{"compound": "Ba3CrHf2O9", "space_group": "C2/m", "method": "ML-r²SCAN+U", "shear modulus [GPa]": 112}
{"compound": "Cu3VS4", "space_group": "P-43m", "system": "chlorine-on-sulfur substitution (Cl(S)), in the growth that favours it most", "method": "ML-r²SCAN with HSE06 band edges", "remark": "further charges may be stable", "formation energy with Fermi level in mid gap [eV]": 1.07}